Estimates for ideal, clean interfaces

| Crystal | Method | Remark | Result |
|---|---|---|---|
| Al-terminated Ta2AlC (0001) with a Sn (100) overlayer | ML-r²SCAN+rVV10 | this method has passed no lab check, and failed one on pairs that react | ideal work of separation (W_sep) 1.82 J m-2 |
| NiAs (10-10) (P63/mmc)/ScNiSb (110) (F-43m) | ML-r²SCAN+rVV10 | this method failed a lab check: work of separation | separation work 1.93 J m-2 |
| Ti8C5 (01-15) (R-3m)/ZrSiO4 (100) (I41/amd) | ML-r²SCAN+rVV10 | this method failed a lab check: work of separation | separation work 1.58 J m-2 |
| Pm-3m CsCl(100) on Fd-3m ZnAl2O4(100) | ML-r²SCAN+rVV10 | - | separation work 1.24 J m-2 |
| Ba(110) on ZrC(001) (rock salt structure) | ML-r²SCAN+rVV10 | this method has passed no lab check, and failed one on pairs that react | ideal work of separation (W_sep) 1.14 J m-2 |
| MgAl2C2 (10-11) (P-3m1)/NaF (100) (Fm-3m) | ML-r²SCAN+rVV10 | - | separation work 1.04 J m-2 |
| LiBr (100) (Fm-3m)/Cu2ZnGeSe4 (101) (I-42m) | ML-r²SCAN+rVV10 | - | separation work 0.21 J m-2 |
| I4/mmm In(001) on P41212 Ti5Si4(001) | ML-r²SCAN+rVV10 | - | separation work 2.22 J m-2 |
| CrB (111) (Cmcm)/CuAl2 (110) (I4/mcm) | ML-r²SCAN+rVV10 | - | separation work 3.19 J m-2 |
| SrN6 (011) (Fddd)/PrScO3 (001) (Pnma) | ML-r²SCAN+rVV10 | - | separation work 1.25 J m-2 |
| NdCd (111) (Pm-3m)/TaSi2 (10-10) (P6422) | ML-r²SCAN+rVV10 | - | separation work 2.95 J m-2 |
| Pd3B (001) (Pnma)/GaP (110) (F-43m) | ML-r²SCAN+rVV10 | this method failed a lab check: work of separation | separation work 1.96 J m-2 |